Predictions of a model fitted to DFT for materials that may not exist (not first-principles results).

At the ML-r2SCAN meta-GGA level, Y3Ga3Si2Mo (space group R3m) shows a ΔEf of -0.62 eV atom⁻¹.
At the ML-r2SCAN meta-GGA level, La2Ta3In4Mo2Pt5 (space group Pccm, no. 49) shows a ΔEf of -0.64 eV atom⁻¹.
According to ML-r2SCAN meta-GGA, Ni2RhSn4 (space group R-3m, no. 166) has a ΔEf of -0.27 eV atom⁻¹.
At the ML-r2SCAN meta-GGA level, Ti2TcCo (space group Fm-3m, no. 225) shows a ΔEf of -0.50 eV atom⁻¹.
According to ML-r2SCAN meta-GGA, Ca2Ge4Ir2Pd9Rh4 (space group P3_121, no. 152) has a ΔEf of -0.42 eV atom⁻¹.
At the ML-r²SCAN+rVV10 level, Mg6Bi2AsS (space group P3m1) shows a ΔEf of -0.61 eV atom⁻¹.
According to ML-r2SCAN meta-GGA, NaDy2O5 (space group C2/m, no. 12) has a ΔEf of -2.74 eV atom⁻¹.
At the ML-r²SCANh level, Na2Zn4Mo4SiO16F6 (space group C2/m, no. 12) shows a ΔEf of -2.33 eV atom⁻¹.
At the ML-r²SCAN+rVV10 level, Mn2InTiTe5 (space group Pmn2_1, no. 31) shows a ΔEf of -0.55 eV atom⁻¹.
According to ML-r2SCAN meta-GGA, Ti6TaPd9 (space group P4/nmm, no. 129) has a ΔEf of -0.57 eV atom⁻¹.
According to ML-r2SCAN meta-GGA, CuCo2S4 (space group Fd-3m) has a ΔEf of -0.51 eV atom⁻¹.
At the ML-r²SCAN+U+rVV10 level, BaNi2Ag2Pt2F19 (space group P3, no. 143) shows a ΔEf of -1.89 eV atom⁻¹.